Surrogate-model predictions for possibly hypothetical materials

When C14H32B2PtO18 [P-1] is calculated with ML-r2SCAN+rVV10 shifted to the HSE06 gap, the static electronic birefringence is 0.159.